Q: What does ML-r2SCAN+rVV10 shifted to the HSE06 gap give for O2H6N2S [P-1]?
A: The birefringence at 589 nm is 0.173.

Q: What does ML-r2SCAN shifted to the HSE06 gap+SOC give for Ag3GdSb2S6 [Pca21]?
A: The efficiency of an ideal solar cell 0.5 μm thick by direct absorption is 22.1 %.